Predictions of a model fitted to DFT for real and hypothetical materials (not calculations)

According to ML-r2SCAN+rVV10, an AlB2-type YSi₂ (101̄0)/tetragonal HgCdTe₂ (001) [zincblende (100)] junction (remark: this method failed a lab check) has a work of separation of 0.53 J m⁻². At the ML-r2SCAN+rVV10 level, Fm-3m Pd(100) on P21/m ZrSe3(001) (remark: this method failed a lab check) shows a work of separation of 1.72 J m⁻². According to ML-r2SCAN+rVV10, an α-Al (110)/cubic RuGe (110) junction (remark: this method failed a lab check) has a work of separation of 3.04 J m⁻². According to ML-r2SCAN+rVV10, a monoclinic Nb₂O₅ (100)/orthorhombic Sb₂Se₃ (100) junction (remark: this method failed a lab check) has a work of separation of 0.31 J m⁻². According to ML-r2SCAN+rVV10, a rock-salt NiO (100)/cubic RbCaF₃ (100) junction (remark: this method failed a lab check) has a work of separation of 1.01 J m⁻². At the ML-r2SCAN+rVV10 level, a rhombohedral AlF₃ (011̄2)/perovskite YScO₃ (100) junction (remark: this method failed a lab check) shows a work of separation of 1.88 J m⁻². According to ML-r2SCAN+rVV10, P-1 In4Sn3O12(01-1) on I41/amd CaCrO4(100) (remark: this method failed a lab check) has a work of separation of 0.90 J m⁻². At the ML-r2SCAN+rVV10 level, P42/mnm IrO2(101) on Pm-3m BaSnO3(100), fit 3 (remark: this method failed a lab check) shows a work of separation of 1.98 J m⁻². At the ML-r2SCAN+rVV10 level, a tetragonal AgGaSe₂ (101)/monoclinic Sr₂Ru₃O₁₀ (100) junction (remark: this method failed a lab check) shows a work of separation of 0.86 J m⁻². At the ML-r2SCAN+rVV10 level, a rhombohedral SrZrN₂ (101̄4)/scheelite-type HfGeO₄ (001) junction (remark: this method failed a lab check) shows a work of separation of 1.29 J m⁻². At the ML-r2SCAN+rVV10 level, a hexagonal Sr (0001)/cuprite Cu₂O (111) junction (remark: this method failed a lab check) shows a work of separation of 2.41 J m⁻². According to ML-r2SCAN+rVV10, a TaN (101̄0) (P6̄m2)/rhombohedral Bi₂Te₃ (0001) junction (remark: this method failed a lab check) has a work of separation of 0.32 J m⁻².